# Values estimated by a neural network (not first-principles results)

| crystal | symmetry | case | method | remark | result |
|---|---|---|---|---|---|
| rhombohedral Hf2 N4 O1 Sc1 Sr2 | R3m, rhombohedral | - | ML-r²SCAN | - | predicted bandgap 0.0 eV |
| orthorhombic Ac1 C2 Ni1 | Amm2, orthorhombic | C_Ac + Ac_C antisite pair, charge: 0 | ML-r²SCAN | - | energy required to interchange two atoms on nearby lattice sites 8.2 eV |
| cubic Be3 Se4 Zn1 | P-43m, cubic | Si atom occupying a Se lattice site | an ML model of the study of a defect (r2SCAN, against HSE06's band edges, with one trapped carrier's self-interaction removed) | further charges may be stable | defect formation energy E_f (EF at midgap, most favorable chemical potentials) 2.9 eV |
| orthorhombic Ga1 H1 Se1 Si1 | Aea2, orthorhombic | Se interstitial | ML-r2SCAN+rVV10 with HSE06 band edges | further charges may be stable | (0/-1) defect level above the top of the valence band 1.5 eV |